# A fitted model's guesses for materials that may not exist (not calculations)

ML-r2SCAN+rVV10 with HSE06 band edges gives an O substitutional on P (OP) in BaP$_3$ (C2/m, no. 12) (defect formation energy minimized over growth conditions) (remark: further charges may be stable) a defect formation energy with E$_F$ halfway between the VBM and CBM of 2.19 eV.
ML-r2SCAN+rVV10 gives amorphous Ge71Sb6Se11Te12 (remark: a learned potential made the glass) a material density of 5.29 g/cm^3.
ML-r2SCAN gives Ba and Li on each other's sites in LiBa3IrO6 (C2/c) (charge: 0) a ΔE for site exchange of a nearby atom pair of 1.99 eV.
ML-r2SCAN+rVV10 with HSE06 band edges gives an I4$_1$/amd Mo$_2$N(001)/Pc Ag$_2$ZnSiS$_4$(010) Schottky contact (remark: this method failed a lab check) an n-SBH of 1.08 eV.
ML-r2SCAN predicts that Ca$_3$F$_{15}$In$_2$Sc (R3m, no. 160) has a m$_e$* of 0.74 mₑ.
ML-r2SCAN+rVV10 with HSE06 band edges gives Pna2$_1$ ZnSiN$_2$(010) deposited on C2/c BiVO$_4$(010) a valence band offset of ZnSiN$_2$ with respect to BiVO$_4$ of 0.27 eV.
ML-r2SCAN+rVV10 gives Hf$_{0.69}$Lu$_{0.31}$O$_x$N$_y$ glass (N/(N+O) = 0.2) (remark: a learned potential made the glass) a tensile modulus of 144 GPa.
ML-r2SCAN+rVV10 gives C$_{18}$H$_{24}$N$_2$O$_4$ (P$\bar{1}$, no. 2) (remark: without LO-TO splitting) an ω$_{max}$(Γ) of 3209 cm-1.
ML-HSE06 gives Cr on Sn's site in CdIn2SnP4 (I-42m) (remark: further charges may be stable) a charge-state transition level (0/-) referenced to the VBM of 0.71 eV.
ML-r2SCAN+rVV10 with HSE06 band edges predicts that Fd$\bar{3}$m Co$_3$O$_4$(100) deposited on F$\bar{4}$3m GaAs(100), coincidence cell 2 has a valence band offset of Co$_3$O$_4$ with respect to GaAs of -1.53 eV.
ML-r2SCAN+rVV10 with HSE06 band edges predicts that Fm-3m PbS(110) on Pmc21 InGaN2(010) [wurtzite (10-10)] has a valence band offset of PbS with respect to InGaN$_2$ of 1.10 eV.
ML-r2SCAN+rVV10 gives Pm-3m ScF3(100) on C2/m In2O3(100) (remark: this method failed a lab check) a work of separation of 0.92 J/m².
ML-HSE06 gives interstitial Lu in Lu4Cd2Ge2S11 (I-42d) (remark: further charges may be stable) a charge-state transition level (+/0) referenced to the VBM of 2.04 eV.
ML-r2SCAN+rVV10 predicts that a dilute Ti dopant in carbon (P6$_3$/mmc, no. 194) has an enthalpy of dissolution of the solute from its elemental form of 4.46 eV.
ML-r2SCAN+rVV10 with HSE06 band edges gives monolayer phosphorene on TiN(100) (remark: this method failed a lab check) an n-SBH of 0.11 eV.
ML-r2SCAN predicts that AsSc$_4$Se$_2$Sn (P2/m, no. 10) has an incompressibility of 79 GPa.